ML estimates for known or invented materials.

At the ML-DFT-r2SCAN level, largely disordered Ru3Sr/a-Al2O3, interfacial oxygen 4.5 nm⁻² (remark: a learned potential made the glass; this method failed a lab check) shows an eWF of 3.52 eV.
At the ML-DFT-r2SCAN level, TaTc on amorphous Al2O3 (remark: a learned potential made the glass; this method failed a lab check) shows an eWF of 4.00 eV.
At the ML-DFT-r2SCAN level, crystalline MoTi/a-ZrO2, interfacial oxygen 4.5 nm⁻² (remark: a learned potential made the glass; this method failed a lab check) shows an eWF of 3.74 eV.
At the ML-DFT-r2SCAN level, AlSr/a-ZrO2 (remark: a learned potential made the glass; this method failed a lab check) shows an eWF of 3.55 eV.
At the ML-DFT-r2SCAN level, crystalline MoVN2/a-HfO2 (remark: a learned potential made the glass; this method failed a lab check) shows an eWF of 3.99 eV.
At the ML-DFT-r2SCAN level, crystalline Zr3TiN4/a-Al2O3, interfacial oxygen 4.5 nm⁻² (remark: a learned potential made the glass; this method failed a lab check) shows an eWF of 4.64 eV.
At the ML-DFT-r2SCAN level, NiSi3/a-Al2O3 (remark: a learned potential made the glass; this method failed a lab check) shows an eWF of 4.06 eV.
At the ML-DFT-r2SCAN level, In3Ru/a-HfO2 (remark: a learned potential made the glass; this method failed a lab check) shows an eWF of 3.92 eV.
According to ML-DFT-r2SCAN, crystalline TaWN2/a-HfO2 (remark: a learned potential made the glass; this method failed a lab check) has an eWF of 4.60 eV.
According to ML-DFT-r2SCAN, crystalline Tc3WN4/a-ZrO2 (remark: a learned potential made the glass; this method failed a lab check) has an eWF of 4.08 eV.
At the ML-DFT-r2SCAN level, CrNi/a-SiO2 (remark: a learned potential made the glass; this method failed a lab check) shows an eWF of 4.30 eV.
At the ML-DFT-r2SCAN level, Ti3Mo on amorphous Al2O3 (remark: a learned potential made the glass; this method failed a lab check) shows an eWF of 3.72 eV.